Values estimated by a neural network for possibly hypothetical materials

[ML-HSE06] orthorhombic Ca2Mg2Ga2SiAs6 (Cmc21), S_{As} center (remark: further charges may be stable): (0/1+) defect level above the top of the valence band = 1.23 eV
[ML-r2SCAN+rVV10 with HSE06 band edges] tetragonal In2GeTe (I-42d), Ge_{In} center (remark: further charges may be stable): (0/1+) defect level above the top of the valence band = 0.52 eV
[ML-DD-RSH-CAM] orthorhombic BeCN2 (Pnma), P_{N} center (remark: further charges may be stable): (0/1+) defect level above the top of the valence band = 1.77 eV
[ML-HSE06] Ga2SbAs (P-4m2), Sb on Ga's site (remark: further charges may be stable): (0/1+) defect level above the top of the valence band = 0.56 eV
[ML-HSE06] tetragonal AlAgCaF6 (P42nm), Cr_{Al} center (remark: further charges may be stable): (0/1+) defect level above the top of the valence band = 0.53 eV
[ML-DD-RSH-CAM] monoclinic Bi3InSn2Se8 (C2/m), Ni_{In} center (remark: further charges may be stable): (0/1+) defect level above the top of the valence band = 0.01 eV
[ML-r2SCAN+rVV10 with HSE06 band edges] trigonal BaSr2As2 (P-3m1), Ba_{Sr} center (remark: further charges may be stable): (0/1+) defect level above the top of the valence band = 0.01 eV
[ML-HSE06] Ba2Mg3F10 (C2/m), Cl on F's site (remark: further charges may be stable): (0/1+) defect level above the top of the valence band = 1.75 eV